Estimates, from a fitted model

Columns: ML-estimated volume per atom V₀ [Å^3]; ML-estimated melting point [K]; ML-estimated Debye temperature [K]
Sr₃KHS₂O₄F₆ = 14.96 940 300
YbZn₁.₉₉Pt₀.₀₁ = 20.9 990 220
YNaRb₂Br₆ = 35.0 980 150
Y₆Si₄Pt₁₃ = 17.72 1900 270
Cd₂SeS₄ = 23.5 870 220
NdGa₂Ir₂ = 18.35 1800 220
Mo₉Cu₆Pd₃₆Sm₄ (R3c) = 15.22 1500 290
MgKSeO₄F = 14.17 1100 390
Mg₂Ag₉Lu (R-3m) = 18.19 1100 220
Sr₂LiGeO₄F (P2₁/m) = 13.37 1800 430
In₁₇Ce₂ = 25.7 810 160
Gd3AlCl = 27.4 1400 220
AgV₃MgO₉ = 13.53 1100 380
Na₂CsBS₃ (Pnma) = 25.4 820 210
BaGd₂S₄ = 25.5 2000 260
GaNb = 16.41 1900 390
Y2Si2Sn = 21.9 1500 330
Cr₂SrSi₂ = 18.82 1600 380
NdSiAg₂ = 20.2 1400 250
CrMgH₈O₈ = 9.43 570 420
LaAs₃Pt₅ = 17.81 1500 220
Rh₂.₇O₀.₃Mo = 13.68 1900 430
Eu3TlCl10 = 26.3 850 180
Mn₂ZrSi₂ = 14.33 2000 530
Na5GeSb3 = 28.8 880 200
BaCoTe₂O₆ = 16.09 1200 260
Be₃FeKF₉ = 12.42 980 430
Si5H3N = 15.57 750 400
SbPO₃ = 15.96 730 270
Ba₂LuLaB₂S₂ = 24.7 1700 240
Ru12Au5 = 14.62 1800 360
Bi₇Fe₈Pr₂₁S₁₂ = 24.8 1600 230